Estimated by a model fitted to DFT

When hexagonal LaCu2(0001)/rhombohedral As(0001) is calculated with estimated r²SCAN+rVV10, the work per unit area to separate the interface into two free surfaces is 1.67 J m⁻².

We ran estimated r²SCAN+rVV10 on orthorhombic Bi2SiO5(100)/cubic HgF2(100) and found that its work per unit area to separate the interface into two free surfaces is 2.21 J m⁻².

When hexagonal Hf3Al3C5(0001)/orthorhombic SnWO4(010) is calculated with estimated r²SCAN+rVV10 (remark: this method failed a lab check: work of separation), the work per unit area to separate the interface into two free surfaces is 1.4 J m⁻².

We ran estimated r²SCAN+rVV10 on P63/mmc BaNiO3(10-10) on C2/m Sc2Si2O7(010) and found that its work per unit area to separate the interface into two free surfaces is 0.66 J m⁻².

We ran estimated r²SCAN+rVV10 on orthorhombic V3B4(001)/cubic Fe(110) and found that its work per unit area to separate the interface into two free surfaces is 5.09 J m⁻².

We ran estimated r²SCAN+rVV10 on the Sc-terminated aluminium diboride-structured ScB2(11−21)/CuAu(101) interface (remark: this method has passed no lab check, and failed one on pairs that react) and found that its reversible work per unit area to separate the interface into two free surfaces is 2.38 J m⁻².

We ran estimated r²SCAN+rVV10 on I4/m Hf5Te4(110) on Pna21 CdP2(100) (remark: this method failed a lab check: work of separation) and found that its work per unit area to separate the interface into two free surfaces is 0.78 J m⁻².

We ran estimated r²SCAN+rVV10 on cubic ScSe(100)/orthorhombic CuSe2(001) and found that its work per unit area to separate the interface into two free surfaces is 2.21 J m⁻².

When orthorhombic Pd2B(010)/trigonal ZrSe2(0001) is calculated with estimated r²SCAN+rVV10 (remark: this method failed a lab check: work of separation), the work per unit area to separate the interface into two free surfaces is 0.96 J m⁻².

When tetragonal Hf2Si(001)/hexagonal Nb2AlC(0001) is calculated with estimated r²SCAN+rVV10, the work per unit area to separate the interface into two free surfaces is 4.34 J m⁻².

When P-3m1 Ti2O(10-10) on Pnma Co2Si(001) is calculated with estimated r²SCAN+rVV10, the work per unit area to separate the interface into two free surfaces is 4.92 J m⁻².

When GdFeO3-type SrRuO3(010)/B2 ThTe(100) is calculated with estimated r²SCAN+rVV10, the work per unit area to separate the interface into two free surfaces is 6.38 J m⁻².

We ran estimated r²SCAN+rVV10 on orthorhombic Pd3S(001)/monoclinic MoTe2(001) and found that its work per unit area to separate the interface into two free surfaces is 1.28 J m⁻².

We ran estimated r²SCAN+rVV10 on hexagonal Ru(0001)/1T-PtTe2(0001) and found that its work per unit area to separate the interface into two free surfaces is 2.1 J m⁻².

We ran estimated r²SCAN+rVV10 on half-Heusler LiAlSi(100)/rhombohedral CuFeO2(01-12) and found that its work per unit area to separate the interface into two free surfaces is 1.64 J m⁻².

We ran estimated r²SCAN+rVV10 on I4/mmm RbAgO(110) on R-3m RbLaSe2(11-20) and found that its work per unit area to separate the interface into two free surfaces is 0.5 J m⁻².

We ran estimated r²SCAN+rVV10 on high-temperature BaSiO3(001)/hexagonal InN(11-20) and found that its work per unit area to separate the interface into two free surfaces is 0.81 J m⁻².

We ran estimated r²SCAN+rVV10 on Al(111) on BeAl2O4(100) (olivine structure) (remark: this method failed a lab check: a work of adhesion's change between two substrates) and found that its reversible work per unit area to separate the interface into two free surfaces is 1.43 J m⁻².

When orthorhombic CuSe2(101)/trigonal CdAs2O6(10-11) is calculated with estimated r²SCAN+rVV10 (remark: this method failed a lab check: work of separation), the work per unit area to separate the interface into two free surfaces is 0.3 J m⁻².

When hexagonal Pt2Ge(10-11)/cubic PbTe(110) is calculated with estimated r²SCAN+rVV10 (remark: this method failed a lab check: work of separation), the work per unit area to separate the interface into two free surfaces is 1.41 J m⁻².

When hexagonal Ti(10-10)/orthorhombic Pd3S(001) is calculated with estimated r²SCAN+rVV10, the work per unit area to separate the interface into two free surfaces is 4.49 J m⁻².

When hexagonal FeSn(10-10)/cubic LaRu2(111) is calculated with estimated r²SCAN+rVV10, the work per unit area to separate the interface into two free surfaces is 2.57 J m⁻².

We ran estimated r²SCAN+rVV10 on tetragonal ZrAl3(001)/hexagonal Hf(10-11) and found that its work per unit area to separate the interface into two free surfaces is 3.85 J m⁻².

When cubic Ca(100)/marcasite-type NiSb2(101) is calculated with estimated r²SCAN+rVV10, the work per unit area to separate the interface into two free surfaces is 1.79 J m⁻².